Er2Ni2Pb (Cmmm); ML-r2SCAN meta-GGA; absorption of a small sphere in water (400 to 700 nm) 18 μm²/μm³
Mg3Pt2Pd4 (P-3m1); ML-r2SCAN meta-GGA; reflectance (633 nm) 61 %
MnZr5P6 (P2_12_12); ML-r2SCAN meta-GGA; elastic constant (C12) 77 GPa
Sc13As8S15 (Pnnm); ML-r²SCAN+rVV10; vibrational free energy (200 K) 23 meV/atom
Na2AgSb (Cmcm), Ag vacancy (V_Ag), in the growth that favours it most; ML-r²SCAN+rVV10 with HSE06 band edges (remark: further charges may be stable); formation energy with Fermi level at valence band top (charge -1) 1.3 eV
AgLiCaCl4 (Imma); ML-r²SCAN with spin–orbit coupling; valence spin splitting 0.0 meV
BaSrZnF6 (Imma); ML-r2SCAN meta-GGA; density 4.7 g/cm³
TiNi6Bi (Pm-3n); ML-r2SCAN meta-GGA; Curie Weiss temperature 24 K
La3In2SbTe3O6 (P-6m2); ML-r²SCAN+rVV10; cohesive energy 5.4 eV/atom
Co6Ni2PdAu3 (P21); ML-r2SCAN meta-GGA; permittivity at 633 nm (ε1) -11
Eu(SbH3)(GaH4)2 (Pnma); ML-r²SCAN shifted to the HSE06 gap; birefringence at long wavelengths 0.04
ZrTiVO6 (C2); ML-r²SCAN+U+rVV10; estimated least direct gap 1.2 eV
MgSc3Rh4 (P4/mmm); ML-r2SCAN meta-GGA; interband ε2 (1.25 eV) 29
Os4PbAs12 (Im-3); ML-r2SCAN meta-GGA; states at Fermi level 0.37 per eV per atom
Si9H14N2O2Se (P-1); ML-r²SCAN with spin–orbit coupling; conduction spin splitting coefficient α 0.000 eV Å
CuCd2BSe4 (I-42m); ML-r²SCAN+rVV10 and r²SCAN; largest longitudinal e 0.2 C/m²